Neural-network predictions for real and hypothetical materials.

We ran ML-HSE06 + spin-orbit coupling on In0.5Ga0.5P/Al0.375Ga0.625As0.8125P0.1875 on GaAs(001) (remark: this method failed a lab check) and found that its valence band discontinuity ΔEv (positive if higher in In0.5Ga0.5P) is -0.20 eV.